Estimated by a model fitted to DFT

| crystal | functional | remark | work of separation [J m-2] |
|---|---|---|---|
| Fd-3m LaRh2(110)/F-43m ZnSe(110) stack | ML-r²SCAN+rVV10 | this method failed a lab check: work of separation | 1.71 |
| Ccce AuSn4(001)/Fm-3m PtIn2(111) stack | ML-r²SCAN+rVV10 | - | 1.23 |
| BaO-terminated BaZrO3(001) (cubic perovskite structure) with a Fe(110) overlayer | ML-r²SCAN+rVV10 | this method failed a lab check: a work of adhesion's change between two substrates | 1.16 |
| I4/mmm MoSi2(101)/P6_3/mcm Ti5Si3(10-11) stack | ML-r²SCAN+rVV10 | - | 3.72 |
| P6/mmm NbB2(10-11)/P-3m1 Sb2Te(0001) stack | ML-r²SCAN+rVV10 | - | 0.88 |
| Ca-terminated CaTiO3(010) (orthorhombic perovskite structure) with a Be(0001) overlayer | ML-r²SCAN+rVV10 | this method failed a lab check: a work of adhesion's change between two substrates | 1.13 |
| CaMoO4(001) (scheelite structure) with a La(111) overlayer | ML-r²SCAN+rVV10 | this method failed a lab check: a work of adhesion's change between two substrates | 1.86 |
| Pm-3m PdCu3(100)/Pnma HfSi(110) stack | ML-r²SCAN+rVV10 | - | 3.36 |
| P-6m2 MoP(10-11)/Pbcn W2C(101) stack | ML-r²SCAN+rVV10 | - | 4.19 |
| P6_3/mmc Co(10-10)/I4/mmm HfH2(112) stack | ML-r²SCAN+rVV10 | - | 3.44 |
| R3c BaB2O4(11-20)/R-3m RbLuSe2(0001) stack | ML-r²SCAN+rVV10 | - | 0.77 |
| I4/mcm TiSb2(112)/F-43m ZnS(110) stack | ML-r²SCAN+rVV10 | this method failed a lab check: work of separation | 0.97 |